Estimates, from a fitted model

For each compound: ML-estimated smallest direct gap [eV]; ML-estimated band-gap energy [eV]; ML-estimated heat of formation [eV/atom]; ML-estimated Debye temperature [kelvins]
Fe$_2$P$_2$O$_5$ is 2.8 2.99 -1.9 430
(RbH3NH3)3Bi2O9 (P63/mmc) is 4.3 3.32 -0.9 250
Ge$_{0.49}$Sn$_{0.51}$S is 1.5 1.37 -0.46 240
TiBa$_2$O$_2$S$_2$ is 3.3 2.83 -2.8 260
InAsSe (Pnma) is 1.4 1.10 -0.41 190
DyAl2GaSb4 is 0.9 0.54 -0.45 250
Sr$_2$Zn$_{0.7}$Cd$_{0.3}$AsSb is 1.1 0.92 -1.0 240
NiNa$_2$Se$_2$ (Cmc2$_1$) is 1.6 1.15 -0.9 230
AsLiSn is 0.8 0.55 -0.39 260
N2Na2Pd is 1.8 1.09 -0.15 360
PbNCl is 3.3 2.84 -0.34 170
K3Mn2GeAsP2 is 1.2 0.94 -0.54 260
TbSeI is 3.0 2.78 -1.9 160
Si$_{0.046}$Sn$_{0.009}$Ge$_{0.9355}$S$_{0.0095}$ is 0.9 0.73 -0.01 350
DyAl₃N₄O₁₂ is 5.0 4.44 -1.7 430
CuScSrSe$_3$ is 1.9 1.71 -1.7 250
Ag$_3$TaSe$_4$ is 2.6 2.26 -0.45 140
CeSCl is 2.3 2.29 -2.6 280
CsCaAsSe4 (Pnma) is 2.0 1.88 -1.0 160
Ge$_{0.59}$Sn$_{0.41}$S is 1.4 1.37 -0.45 240
Na6Al4In6Si3S24 is 3.8 3.47 -1.1 250
SnH$_5$C$_3$F$_3$As$_2$ is 4.5 3.70 -0.58 200
LaSnGaO$_4$ is 3.8 3.10 -2.6 340
Al0.9In0.1P is 2.6 2.46 -0.73 480
Er$_2$SrSe$_4$ is 2.5 2.32 -2.2 230
Bi$_4$Sb$_2$B$_{11}$ is 1.3 0.82 0.21 300
NdCoSe3 is 0.52 0.53 -1.2 250
S(SiP)3 is 2.0 2.05 -0.42 430
H$_8$C$_7$BrClO$_2$ is 5.1 4.58 -0.23 250
Cd3Se2Cl2 is 3.2 2.58 -0.9 170
BiS$_{0.93}$Se$_{0.07}$I is 1.6 1.53 -0.40 140
Sn$_3$IrAs$_3$ is 0.66 0.36 -0.32 270